Machine-learning estimates for materials that may not exist (not calculations).

Zr8Ti2In5Ir7 (Fmm2)
functional: ML-r2SCAN
magnetic polarization J: 0.014 T

C16H14FeO6S4 (P-1, triclinic)
functional: ML-HSE06
optical refractive index: 1.86

Ag1 Ca2 Lu1 Se4 (P2/m, monoclinic)
functional: ML-r²SCAN with spin–orbit coupling
valence-band spin-splitting strength α_v: 0.0000 eV Å

Hf1 In2 Zn1 (P4/mmm, tetragonal)
functional: ML-r2SCAN
transverse speed of sound: 2.21 km s⁻¹